# Values estimated by a neural network for materials that may not exist (not simulated directly)

Formula, Theory, Remark, Work of separation [J/m²]
Pd (001)/Al2SiO5 (001) stack, ML-r2SCAN+rVV10, this method failed a lab check, 1.0
Ni (111)/Ta2C (01−12) stack, ML-r2SCAN+rVV10, this method failed a lab check, 4.2